In₅As₂PSe₃ (P1̄, #2) was studied in ML-DFT (r2SCAN), where its electronic permittivity equals 9.0. Within ML-hybrid DFT (HSE06), Na2[B(OH)4]Br (P4/nmm) is found to have an electronic permittivity of 2.37. TlNdAg₂S₃ (Pnma, #62) was studied in ML-r²SCAN and r²SCAN+rVV10, where its electronic permittivity equals 7.73. Within ML-r²SCAN and r²SCAN+rVV10, CsCdAsSe₃ (P1, #1) is found to have an electronic permittivity of 5.11. RhPaO₄ (I4₁md, #109) was studied in ML-DFT (r2SCAN), where its electronic permittivity by r2SCAN equals 7.52. KCrMo₂O₈ (P3̄m1, #164) was studied in ML-r²SCAN+U and HSE06, where its electronic permittivity equals 3.23. NiV₂O₆ (P2₁/c, #14) was studied in ML-HSE06, on the structure from r²SCAN+U, where its electronic permittivity equals 6.32. Ba₂V₂O₇ (P1̄, #2) was studied in ML-DFT (r2SCAN), where its electronic permittivity equals 3.44. RbAgZrS₃ (Cmcm, #63) was studied in ML-DFT (r2SCAN), where its electronic permittivity by r2SCAN equals 6.75. ordered Cs₂Hf₀.₅Ti₀.₅O₃ (C2/c, #15) was studied in ML-DFT (r2SCAN), where its electronic permittivity by r2SCAN equals 3.16. Gd₁₂NiO₂₀ (C2, #5) was studied in ML-hybrid DFT (HSE06), where its electronic permittivity equals 4.24. MgGe₂Pd₂Se₆S (R3̄m, #166) was studied in ML-hybrid DFT (HSE06), where its electronic permittivity equals 8.4. Within ML-DFT (r2SCAN), Hf2SnO6 (Cc) is found to have an electronic permittivity by r2SCAN of 4.32. Within ML-DFT (r2SCAN), Ra₃Si₄P₆ (Ima2, #46) is found to have an electronic permittivity by r2SCAN of 8.4. Within ML-DFT (r2SCAN), RbZr₂Ta₃O₁₂ (R3̄c, #167) is found to have an electronic permittivity by r2SCAN of 3.92. Within ML-HSE06, on the structure from r²SCAN+U, Cs4Rb2MgV2PoO8 (P-3m1) is found to have an electronic permittivity of 3.18. Within ML-hybrid DFT (HSE06), Ca2ZrCo2SnO9 (P21/c) is found to have an electronic permittivity of 4.87. LiMn₃Zn₄CuO₁₁ (P1̄, #2) was studied in ML-HSE06, on the structure from r²SCAN+U, where its electronic permittivity equals 4.83. Within ML-DFT (r2SCAN), Pb₃HgTi₄O₁₂ (I4mm, #107) is found to have an electronic permittivity of 6.13. Within ML-hybrid DFT (HSE06), Ge5Se4S (Cc) is found to have an electronic permittivity of 13.3. AgAuCr2O4 (P-6m2) was studied in ML-hybrid DFT (HSE06), where its electronic permittivity equals 6.81. Within ML-DFT (r2SCAN), Ba9Ca3Mo4Se6O18 (P21/m) is found to have an electronic permittivity of 4.78. Within ML-hybrid DFT (HSE06), Ac2MnAlTl4O12 (P1) is found to have an electronic permittivity of 5.08. Within ML-DFT (r2SCAN), Si₃TeH₆ (Cccm, #66) is found to have an electronic permittivity by r2SCAN of 3.61. AlKTe₃ (P3̄1m, #162) was studied in ML-DFT (r2SCAN), where its electronic permittivity by r2SCAN equals 6.41. Within ML-hybrid DFT (HSE06), Ca₃Zr₂Ti₂Pb₃Se₉O₅ (P1̄, #2) is found to have an electronic permittivity of 8.4. Within ML-r²SCAN and HSE06, MgTiN₂ (R3̄m, #166) is found to have an electronic permittivity of 8.6. Within ML-hybrid DFT (HSE06), La₃WO₆(BO₃) (P6₃, #173) is found to have an electronic permittivity of 3.90. ordered Mg₀.₇₅Zn₀.₂₅Te (P4̄3m, #215) was studied in ML-r²SCAN0, where its electronic permittivity equals 5.24. Within ML-r²SCAN and r²SCAN+rVV10, AgMg2InS4 (I-42m) is found to have an electronic permittivity of 4.80. Within ML-DFT (r2SCAN), LuTaO₄ (P2/c, #13) is found to have an electronic permittivity by r2SCAN of 4.39. Within ML-hybrid DFT (HSE06), ordered Ga₀.₅Al₀.₅As₀.₅P₀.₅ (I2₁2₁2₁, #24) is found to have an electronic permittivity of 8.7.